Properties predicted by machine learning (not simulated directly).

Calculations on Sc2MgF2 (P4/mbm) with ML-r2SCAN meta-GGA yield an electronic density of states at the Fermi level N(EF) of 0.372 per eV per atom.

Calculations on the (100) face of RhSi (rhodium monosilicide) (No. 62) with ML-r2SCAN meta-GGA yield a mean tensile surface stress (τ11 + τ22)/2 of 0.44 N/m.

Calculations on Na3RhF8 (No. 160) with ML-r2SCAN meta-GGA yield a conduction-band density-of-states effective mass of 20.1 m_0.

With ML-r2SCAN+rVV10 shifted to the HSE06 gap, we obtain for C28H40O4N2Nb (P1) an estimated absorption edge offset above Eg of 0.117 eV.

With ML-r2SCAN meta-GGA, we obtain for FeCo2Pt5 (I4/mmm) a resistivity × MFP, worst axis of 13.8 ×10⁻¹⁶ Ω m².

Calculations on Rb2YIO6 (No. 14) with ML-r2SCAN + SOC yield a conduction band spin-splitting energy of 0.0 meV.

Calculations on YAgSr5 (No. 123) with ML-r2SCAN meta-GGA yield a plasma frequency along the direction where it is lowest of 1.54 eV.

With ML-r2SCAN meta-GGA, we obtain for YRu2Si2 (No. 139) a magnetic polarization J of 0.040 T.

Calculations on MnInCuAg8Pd2 (No. 139) with ML-r2SCAN meta-GGA yield a ZPE of 21.4 meV/atom.

With ML-r2SCAN+rVV10 shifted to the HSE06 gap, we obtain for LiBr4 (No. 12) an ideal solar conversion efficiency of a 0.5 micron thick PV cell without phonon-assisted absorption of 10.3 %.

With ML-r2SCAN meta-GGA, we obtain for AlPtPd (No. 44) a C11 of 279 GPa.

Calculations on Sr3Ir2Ni3 (No. 63) with ML-r2SCAN meta-GGA yield a calculated density of 7.89 g/cm^3.